Estimated by a model fitted to DFT

the K2PtCl4 (100)/Cs2Se3 (110) interface was studied in ML-predicted r²SCAN+rVV10, where its interfacial work of separation equals 0.4 J m-2.
Within ML-predicted r²SCAN+rVV10, the Ru2Si (010)/AuZn (100) interface is found to have an interfacial work of separation of 3.2 J m-2.
Within ML-predicted r²SCAN+rVV10, Pm-3n V3Ge(110) on I-42d CuInSe2(110) (remark: this method failed a lab check: work of separation) is found to have an interfacial work of separation of 2.8 J m-2.
the YCuS2 (100)/Au2O3 (100) interface was studied in ML-predicted r²SCAN+rVV10, where its interfacial work of separation equals 2.8 J m-2.
Within ML-predicted r²SCAN+rVV10, P-62m Pd2Si(10-10) on F-43m InSb(110) (remark: this method failed a lab check: work of separation) is found to have an interfacial work of separation of 1.6 J m-2.
the Pd (111)/BaO (100) interface was studied in ML-predicted r²SCAN+rVV10 (remark: this method failed a lab check: work of separation), where its interfacial work of separation equals 1.1 J m-2.
I4/mcm W5Si3(110) on P4/mmm MnAl(001) was studied in ML-predicted r²SCAN+rVV10, where its interfacial work of separation equals 4.3 J m-2.
the BaMoO3 (100)/TiPtGe (110) interface was studied in ML-predicted r²SCAN+rVV10 (remark: this method failed a lab check: work of separation), where its interfacial work of separation equals 2.3 J m-2.
Within ML-predicted r²SCAN+rVV10, the PaN (111)/GeF2 (101) interface (remark: this method failed a lab check: work of separation) is found to have an interfacial work of separation of 3.1 J m-2.
the Mo3Si (100)/La3TaO7 (100) interface was studied in ML-predicted r²SCAN+rVV10 (remark: this method failed a lab check: work of separation), where its interfacial work of separation equals 1.6 J m-2.
CuAu (101)/Si-ended V3Si (111) (A15 structure) was studied in ML-predicted r²SCAN+rVV10 (remark: this method has passed no lab check, and failed one on pairs that react), where its interfacial work of separation equals 3.1 J m-2.
the ThTe (110)/ZrSi2 (010) interface was studied in ML-predicted r²SCAN+rVV10, where its interfacial work of separation equals 2.6 J m-2.
Within ML-predicted r²SCAN+rVV10, Pnma PtGe(011) on R-3m PdCoO2(0001) is found to have an interfacial work of separation of 3.6 J m-2.
Within ML-predicted r²SCAN+rVV10, Cmcm YBO3(100) on P21/m HfS3(001) is found to have an interfacial work of separation of 0.5 J m-2.
the α-W (110)/CaTe (100) interface was studied in ML-predicted r²SCAN+rVV10 (remark: this method failed a lab check: work of separation), where its interfacial work of separation equals 1.3 J m-2.
the WSi2 (001)/Fe2B (211) interface was studied in ML-predicted r²SCAN+rVV10, where its interfacial work of separation equals 4 J m-2.